Compound, Theory, Remark, Hole barrier from the first layer into the second [eV]
"PbTi₀.₇₅Hf₀.₂₅O₃/AgNbO₃ interface, (001) orientation, at the in-plane lattice constant of SrTiO₃", an ML model of a dielectric-dependent hybrid with spin–orbit coupling, this method failed a lab check, 0.20
"PbHf₀.₇₅Zr₀.₂₅O₃/SrTi₀.₇₅Zr₀.₂₅O₃ interface, (001) orientation, at the in-plane lattice constant of CaZr₀.₇₅Ti₀.₂₅O₃", an ML model of a dielectric-dependent hybrid with spin–orbit coupling, this method failed a lab check, 0.86